Neural-network predictions for possibly hypothetical materials

Calculations on Ca3 Mg1 O4 (space group Pm$\bar{3}$m) with ML-DFT (r2SCAN) yield a bulk modulus K of 125 GPa.
With ML-DFT (r2SCAN), we obtain for a-Co$_{60}$Al$_{36}$Nb$_{4}$ (remark: a learned potential made the glass) an energy of formation from the elements of -0.15 eV per atom.
Calculations on melt-quenched amorphous 70.9Ta$_{2}$O$_{5}$–29.1SiO$_{2}$ (mol%) with an ML model of a learned potential yield a dens. of 5.71 g/cm3.
With ML-r2SCAN+rVV10, we obtain for CdTe(110) covered by Bi$_{2}$In$_{4}$S$_{9}$(001) (remark: this method failed a lab check) an interfacial work of separation of 0.39 J/m2.
With ML-r2SCAN on a learned potential's paths, we obtain for interstitial Zn diffusion in Mg1 Se5 Zn4 (space group R3m) (ion charge: 2, path: the easiest) a migration energy barrier of 0.63 eV.
Calculations on the (010) Mg1 Te3 Zn2 surface (space group Cmc2$_{1}$) with ML-DFT (r2SCAN) yield an E$_{surf}$ of 0.28 J/m2.
Calculations on the (011) In2 N5 P1 surface (space group P2$_{1}$/c) with ML-r2SCAN+U+rVV10 yield an ionization potential of 5.74 eV.
Calculations on Au as a dilute alloying solute in aluminum with ML-DFT (r2SCAN) yield an impurity solution energy relative to its pure element of -0.47 eV.
Calculations on Au5 In1 Ni2 Y2 Zn4 (space group P1) with ML-DFT (r2SCAN) yield an ω$_{p}$ of 4.32 eV.
Calculations on Mo as a dilute alloying solute in iron (space group Fm$\bar{3}$m) with ML-DFT (r2SCAN) yield an impurity solution energy relative to its pure element of 0.43 eV.
Calculations on Hf(0001) on ZnAl2O4(001) (spinel structure) with ML-r2SCAN+rVV10 with HSE06 band edges yield a Schottky barrier to the conduction band of 1.58 eV.
Calculations on the (1$\bar{1}$0) La2 Mo4 O15 surface (space group P$\bar{1}$) (from the bulk band edges) with ML-DFT (r2SCAN) yield an ionization potential of 7.76 eV.